Estimates, from a fitted model

Here, K2Ag4O3 has an ML-estimated refractive index of 2.04.
Among its properties, Fd-3m Mg2CO4 has an ML-estimated index of refraction of 1.64.